Surrogate-model predictions

[ML-predicted HSE06] zinc-blende ZnS, complex of C in place of one S atom and P at a Zn site: binding energy, neutral complex from neutral partners = 2.81 eV
[ML-estimated HSE06] monoclinic HfO2 (space group P21/c), interstitial K next to interstitial K: defect-pair binding energy for K_i(-1) + K_i(+1) → K_i–K_i(0) = 0.6 eV
[ML-predicted HSE06] 4H-SiC (space group P63mc), B substituting for Si next to Mg substituting for Si: binding energy of the pair in charge state -1 = 0.49 eV
[surrogate HSE06] Hf0.5Zr0.5O2 in hafnia's polar orthorhombic form, with Hf and Zr in alternate (001) planes, vacancy of Hf next to a vacancy of Hf: charge-conserving binding energy for v_Hf(-4) + v_Hf(-2) → v_Hf–v_Hf(-6) = -0.08 eV
[estimated HSE06] monoclinic ZrO2, Mg on Zr's site next to Zn on Zr's site (remark: shallow levels aren't counted): transition level above valence band (0/-1) = 1.15 eV
[surrogate HSE06] low quartz (SiO2), Ge at a site normally held by Si with the Cu interstitial as its nearest neighbour (remark: shallow levels aren't counted): (+1/-1) level measured from the valence band maximum = 5.02 eV
[estimated HSE06] A-La2O3, Ga substituting for O next to an extra, interstitial H atom: binding energy (positive if they attract) (Ga_O(-1) + H_i(+1) → Ga_O–H_i(0)) = 1.1 eV
[ML-predicted HSE06] alpha-GaN, empty N lattice site paired with the As-on-Ga substitution at nearest-neighbour distance: charge-neutral pair binding energy = 1.93 eV
[ML-estimated HSE06] hafnon, HfSiO4, Cl at an interstitial site with an interstitial N atom as its nearest neighbour (remark: shallow levels aren't counted): ε(+2/+1) referenced to the valence band edge = 2.2 eV
[ML-estimated HSE06] bulk 2H-MoS2, first-neighbour pair formed by a single Nb atom replacing Mo and In occupying one Mo site: energy released by the reaction In_Mo(-1) + Nb_Mo(-1) + h⁺ → In_Mo–Nb_Mo(-1) = -0.15 eV
[surrogate HSE06] theta-Al2O3, Fe at a site normally held by Al adjacent to one Y atom in place of a host Al atom: association energy for Fe_Al(0) + Y_Al(0) → Fe_Al–Y_Al(0) = 0.11 eV
[ML-predicted HSE06] MgO (space group Fm-3m), Cl_O substitutional defect paired with Mn substituting for Mg at nearest-neighbour distance (remark: shallow levels aren't counted): (+1/0) level measured from the valence band maximum = 4.98 eV
[ML-HSE06] bixbyite Y2O3, vacancy of Y next to interstitial C: binding energy (positive if they attract) (v_Y(-3) + C_i(0) → v_Y–C_i(-3)) = 1.4 eV
[surrogate HSE06] tetragonal SrTiO3 (space group I4/mcm), nearest-neighbor pair of Ti at a Sr site and Ge substituting for Ti (remark: shallow levels aren't counted): transition level above valence band (+1/0) = 3.24 eV
[surrogate HSE06] zinc-blende InP, Ga at a site normally held by In and substitutional C on the In site side by side: energy lowering upon pairing, C_In(-1) + Ga_In(0) → C_In–Ga_In(-1) = 0.01 eV
[surrogate HSE06] β-Si3N4, Nb_Si substitution beside Na replacing a Si atom: binding energy (positive if they attract) (Fermi level at the conduction band's bottom) = -1.16 eV
[ML-predicted HSE06] ZrSiO4 (space group I41/amd), C_Si-La_Si pair: pair binding energy (C_Si(0) + La_Si(0) → C_Si–La_Si(0)) = 1.24 eV
[surrogate HSE06] β-Ga2O3 (space group C2/m), complex of substitutional Mg on the Ga sublattice and substitutional P on the O sublattice: binding energy (positive if they attract) (Mg_Ga(-1) + P_O(+3) → Mg_Ga–P_O(+2)) = 1.48 eV
[ML-HSE06] zinc-blende AlAs, P interstitial [+1]: migration energy = 0.9 eV
[ML-predicted HSE06] Si-I, nearest-neighbour configuration of substitutional O on the Si site and one In atom in place of a host Si atom (remark: shallow levels aren't counted): (+1/0) level measured from the valence band maximum = 0.67 eV
[surrogate HSE06] anatase TiO2 (space group I41/amd), F on O's site next to Mg on Ti's site (remark: shallow levels aren't counted): ε(+1/-1) referenced to the valence band edge = 1.1 eV
[surrogate HSE06] B4 ZnO, complex of substitutional Mo on the Zn sublattice and a vacant Zn site: reaction energy gain for Mo_Zn(+3) + v_Zn(-1) → Mo_Zn–v_Zn(+2) = 2.13 eV
[estimated HSE06] orthorhombic Si2N2O, vacancy on the Si sublattice paired with one Co atom in an interstitial position at nearest-neighbour distance (remark: shallow levels aren't counted): energy of the 0/-1 transition above the valence band top = 2.31 eV
[surrogate HSE06] α-quartz GeO2 (space group P3121), I on O's site next to W on Ge's site (remark: shallow levels aren't counted): ε(+2/+1) measured down from the conduction band edge = 3.12 eV